Cd3GeO [Pnma], Cd–Ge antisite pair, charge: 0 by ML-DFT (r2SCAN) -> E_f (close antisite pair) 0.99 eV
CrSbS3 [Pnma], S–Cr antisite pair, charge: 0 by ML-r²SCAN+rVV10 -> E_f (close antisite pair) 5.16 eV
Cu3Ge [Pm-3m], Ge–Cu antisite pair, charge: 0 by ML-DFT (r2SCAN) -> E_f (close antisite pair) 0.91 eV
WAlNaBaS3O3 [P1], Na–Al antisite pair, charge: 0 by ML-DFT (r2SCAN) -> E_f (close antisite pair) 2.46 eV
Fe2Ti3Si3 [P21], Ti–Si antisite pair, charge: 0 by ML-DFT (r2SCAN) -> E_f (close antisite pair) 2.33 eV
GaLiSe2 [I-42d], Li–Ga antisite pair, charge: 0 by ML-DFT (r2SCAN) -> E_f (close antisite pair) 1.45 eV
SbVO5 [Pnma], Sb–V antisite pair, charge: 0 by ML-DFT (r2SCAN) -> E_f (close antisite pair) 2.07 eV
In2ZnCu2S5 [Cm], Zn–Cu antisite pair, charge: 0 by ML-DFT (r2SCAN) -> E_f (close antisite pair) 0.07 eV